Estimates, from a fitted model

For each compound: ML-estimated electronic dielectric constant; ML-estimated Debye temperature Θ_D [kelvin]; ML-estimated average volume per atom [Å³]
Cr<sub>4</sub>LiBiO<sub>14</sub> = 4.51 296 14.28
CdCl = 4.24 160 25.8
RbCrSe<sub>2</sub> = 7.0 246 24.2
La3HfI13 = 4.92 125 40.9
NaSr<sub>3</sub>Si<sub>2</sub>P<sub>5</sub> = 7.4 322 24.0
MnF<sub>4</sub> = 2.79 315 12.35
NaNbSiO<sub>5</sub> (Pnma, no. 62) = 3.55 528 12.34
Na<sub>3</sub>PCl<sub>2</sub>O<sub>9</sub> = 2.30 355 13.49
RbGa(MoO<sub>4</sub>)<sub>2</sub> = 3.18 280 17.06
GdScSF4 = 3.35 364 14.73
Fe<sub>4</sub>CoAs<sub>12</sub> (Im-3, no. 204) = 24.4 442 15.93
Ge0.99Bi0.01O2 = 3.48 544 11.17
Cu0.8Tl0.2GaTe2 = 10.1 206 27.6
Na<sub>2</sub>CdSiSe<sub>4</sub> = 5.2 201 25.2
Ba<sub>1.83</sub>Mg<sub>0.3</sub>Ta<sub>1.7</sub>O<sub>6.39</sub> = 4.19 378 13.82
Lu<sub>2</sub>BeO<sub>4</sub> = 3.59 405 12.22
Tl<sub>2</sub>S<sub>3</sub> = 7.7 142 25.8
Ge<sub>0.75</sub>Si<sub>0.25</sub>O<sub>2</sub> = 2.80 429 12.71
Sr2NbBiO6 = 5.2 356 14.75
Pb<sub>0.11</sub>Sn<sub>0.89</sub>Te = 45.4 196 31.8
Er2Zr2O7 = 4.18 515 12.96
Zn<sub>0.88</sub>Fe<sub>0.12</sub>O = 3.86 421 11.91
PbBr<sub>4</sub> = 4.84 102 36.1
Sr<sub>2</sub>LuNbO<sub>6</sub> = 4.20 437 13.74
In0.745Ga2.235O4 = 3.73 469 11.66
Cs<sub>2</sub>Fe<sub>2</sub>ClF<sub>11</sub> = 2.33 205 17.38
CdF = 4.34 222 16.32
HgCo<sub>2</sub>O<sub>4</sub> = 6.5 342 10.70
In<sub>2</sub>HgBr<sub>8</sub> = 3.76 112 33.4
LiCl<sub>0.9</sub>F<sub>0.1</sub> = 2.72 426 16.26
Eu<sub>0.5</sub>Ca<sub>0.5</sub>CrO<sub>4</sub> (I4<sub>1</sub>/amd, no. 141) = 4.29 373 14.10
Ag<sub>2</sub>HgGeS<sub>4</sub> = 6.7 204 22.7